Surrogate-model predictions

surrogate r2SCAN+rVV10 run on orthorhombic YAlO3(001)/orthorhombic Si2N2O(100) interface finished: interfacial work of separation = 3.63 J/m^2
surrogate r2SCAN+rVV10 run on Fm-3m TiC(100) on P21/m Ir4Si5(001) finished: interfacial work of separation = 2.99 J/m^2
surrogate r2SCAN+rVV10 run on body-centered cubic Mo(100)/cubic SrTl(100) interface finished: interfacial work of separation = 2.53 J/m^2
surrogate r2SCAN+rVV10 run on monoclinic Pt3Si(11-1)/high-temperature BaSiO3(001) interface (remark: this method failed a lab check: work of separation) finished: interfacial work of separation = 1.35 J/m^2
surrogate r2SCAN+rVV10 run on Ir(001)/In2O3(11−20) (corundum type) stack (remark: this method failed a lab check: a work of adhesion's change between two substrates) finished: interfacial work of separation = 2.09 J/m^2
surrogate r2SCAN+rVV10 run on cubic PtSn2(111)/cubic GaP(100) interface (remark: this method failed a lab check: work of separation) finished: interfacial work of separation = 1.17 J/m^2
surrogate r2SCAN+rVV10 run on cubic MgTe2(110)/cubic AlP(110) interface finished: interfacial work of separation = 0.73 J/m^2
surrogate r2SCAN+rVV10 run on tetragonal Mo3B2(201)/cubic LaPd3(100) interface finished: interfacial work of separation = 3.76 J/m^2